ML estimates for possibly hypothetical materials.

formula  symmetry  case  functional  remark  result
BaY2Te4  Cm  (010) surface  ML-r²SCAN  -  VBM depth below vacuum 5.00 eV
GeAu3  Pmmn, orthorhombic  -  ML-HSE  -  predicted band gap 0.00 eV
Hf3TaN4  Pm-3m  Ta and Hf on each other's sites, charge: 0  ML-r²SCAN  -  ΔE for site exchange of a nearby atom pair -0.17 eV
Si7P  P-43m, cubic  V_Si migration, path: the easiest  ML-r²SCAN on a learned potential's paths  -  Em 0.46 eV
hafnium diselenide  P-3m1, trigonal  Al-for-Hf substitution  ML-r²SCAN+rVV10 with HSE06 band edges  further charges may be stable  (-1/0) defect level above the top of the valence band 0.01 eV
CuF3  C2/c  -  ML-HSE  -  electronic contribution to the dielectric constant 3.60
AlAs/Al0.875Ga0.125As0.75Sb0.25 on In0.375Al0.625As(001)  -  -  ML-HSE06 + spin-orbit coupling  this method failed a lab check  barrier height for holes going from AlAs to Al0.875Ga0.125As0.75Sb0.25 -0.33 eV
amorphous Ge0.17Sb0.36Te0.04S0.43  -  -  ML-r²SCAN+D3  a learned potential made the glass  ΔE_form -0.13 eV/atom